Estimates, from a fitted model

# ML-estimated energy gap [eV]; ML-estimated total thermal conductivity [W/(m K)]; ML-estimated average volume per atom [Å³]
SrTe0.99S0.01: 3.65 4.8 37
RbNbSe<sub>2</sub>S<sub>7</sub>: 1.78 1.0 25
Cs<sub>4</sub>BiSbBr<sub>12</sub>: 2.34 0.28 37
Rb<sub>2</sub>In<sub>2</sub>Br<sub>6</sub>: 2.70 0.51 36
Ti<sub>11</sub>MnO<sub>20</sub>: 0.66 3.2 10.7
Ca<sub>0.6</sub>Eu<sub>0.4</sub>Mg<sub>2</sub>Bi<sub>2</sub>: 0.15 2.5 30
Bi<sub>1.99</sub>Sm<sub>0.01</sub>Te<sub>2</sub>S: 0.28 0.8 31
Gd<sub>0.4</sub>Sm<sub>0.6</sub>ScS<sub>3</sub> (Pnma, No. 62): 1.83 1.2 21